crystal	space group	functional	valence-band hole effective mass [m_0]
AgZnInSe3	Cm, monoclinic	ML-r2SCAN+rVV10	0.58
Pb6WS6(BS3)2	Cmcm, orthorhombic	ML-r2SCAN+rVV10	1.07
K3TlF6	Cmce, orthorhombic	ML-r²SCAN	11.7
CuNiP2O7	Cc, monoclinic	ML-r2SCAN+U	10.3
CaCu2S2	P-3m1, trigonal	ML-r2SCAN+rVV10	0.85
Rb3TlSc2O6	C2/m	ML-r²SCAN	2.75
Li2Cu2NpSe4	Fddd, orthorhombic	ML-r²SCAN	1.11
C18H14Cl4CuN4O10	P-1, triclinic	ML-r2SCAN+rVV10	15.4
LiCu(SO4)2	R-3, rhombohedral	ML-r²SCAN	4.4
Cd(Sb4H3N2Cl)2(SSbN)2	P-1, triclinic	ML-r2SCAN+rVV10	1.55
SrYb2O4	Pnma, orthorhombic	ML-r²SCAN	3.9
Te2As2PbSe2	Pnma	ML-r2SCAN+rVV10	0.41
Ca2GeSe4	Ama2, orthorhombic	ML-r²SCAN	1.17
MgZnAs4	P2221	ML-r²SCAN	0.67
ZnH10Ge8O12	P-1	ML-r2SCAN+rVV10	4.9
SrIn2B4Mo4O15	R3	ML-r2SCAN+U	6.9
sodalite-type Cd4Al6O12Te	-	ML-r2SCAN+rVV10	14.6
CaAl2Cl8	I41/acd	ML-r2SCAN+rVV10	9.0
Cs6W3Br8Cl4F6	C2/m, monoclinic	ML-r2SCAN+U+rVV10	13.5
InIrCl6	C2	ML-r2SCAN+rVV10	2.46
Ba4Ti4ZnCoO14	C2, monoclinic	ML-r2SCAN+U	9.6
CaTiH2I2Br2	P-3m1, trigonal	ML-r2SCAN+U+rVV10	1.39
CsRb2TlAt4	Pmm2, orthorhombic	ML-r2SCAN+rVV10	1.34
In28Ga3BO48	P-1	ML-r²SCAN	8.4